Machine-learning estimates, not calculations

monoclinic ZrO2 in P21/c, Si on Zr's site next to W on Zr's site
functional: ML-estimated hybrid DFT (HSE06)
E_b (Si_{Zr} (q = -1) + W_{Zr} (q = 0) -> (Si_{Zr}-W_{Zr}) (q = -1), positive if bound): 0.12 eV

silicon-I, pair made of interstitial Be and interstitial Co (Be_{i}–Co_{i})
functional: ML-estimated hybrid DFT (HSE06)
E_b (Be_{i} (q = 0) + Co_{i} (q = +1) -> (Be_{i}-Co_{i}) (q = +1), positive if bound): 0.59 eV